These calculated values have been blurred a little, so none is exact

Task: estimate the approximate HSE06 result for a cadmium substitutional on gallium (Cd_Ga) in alpha-GaN.
Answer: E_c − ε(-1/0) 2.58 eV

Task: estimate the approximate HSE06 result for the complex formed by a germanium substitutional on silicon and a silicon vacancy (Ge_Si–V_Si) in alpha-quartz SiO₂ (P3₂21, trigonal) (remark: Ge_Si–v_Si(-2) can rearrange into a lower defect; Ge_Si–v_Si(-2) may not be converged; Ge_Si–v_Si(-4) has rearranged away from the named sites; Ge_Si–v_Si(-4) may not be converged; Ge_Si–v_Si can rearrange into a lower defect).
Answer: E_c − ε(-4/-2) 2.35 eV

Task: estimate the approximate HSE06 result for a fluorine substitutional on oxygen (F_O) in wurtzite BeO.
Answer: E_c − ε(-1/+1) 1.42 eV

Q: What does approximate HSE06 give for a vacancy of N next to a vacancy of Si in Si2N2O (Cmc21) (remark: v_N–v_Si can rearrange into a lower defect)?
A: The E_c − ε(0/+1) is 5.32 eV.

Task: estimate the approximate HSE06 result for the complex formed by a carbon substitutional on oxygen and a hydrogen interstitial defect (C_O–Hᵢ) in monoclinic ZrO₂ (P2₁/c, monoclinic).
Answer: E_c − ε(-3/-1) -0.47 eV

Q: What does approximate HSE06 give for a vacancy of Si next to interstitial O in beta-Si3N4 (P63/m) (remark: v_Si–O_i(0) can rearrange into a lower defect; v_Si–O_i(-1) can rearrange into a lower defect; v_Si–O_i can rearrange into a lower defect)?
A: The E_c − ε(-1/0) is 4.4 eV.

Task: estimate the approximate HSE06 result for a vacancy of Hf next to interstitial H in HfO2 (Pca21) (remark: v_Hf–H_i(-5) may not be converged).
Answer: E_c − ε(-5/-3) 0.3 eV

Q: What does approximate HSE06 give for the complex formed by a sodium substitutional on magnesium and a magnesium vacancy (Na_Mg–V_Mg) in rock-salt MgO?
A: The E_c − ε(-2/-1) is 5.52 eV.

Task: estimate the approximate HSE06 result for Al on Ti's site next to interstitial H in rutile TiO2 (P42/mnm) (remark: sensitive to the host's soft mode).
Answer: E_c − ε(-1/0) 0.45 eV

Task: estimate the approximate HSE06 result for the complex formed by a substitutional germanium atom and a substitutional magnesium atom (Ge_C–Mg_C) in cubic diamond (C).
Answer: E_c − ε(0/+1) 4.96 eV

Task: estimate the approximate HSE06 result for the complex formed by zinc on the gallium site and an indium vacancy (Zn_Ga–V_In) in ZnGaInO₄ (P2/m, monoclinic) (an ordered alloy) (remark: Zn_Ga–v_In(0) can rearrange into a lower defect; the host may rearrange around Zn_Ga–v_In(0); the host may rearrange around Zn_Ga–v_In(-1); Zn_Ga–v_In can rearrange into a lower defect).
Answer: E_c − ε(-1/0) 2.27 eV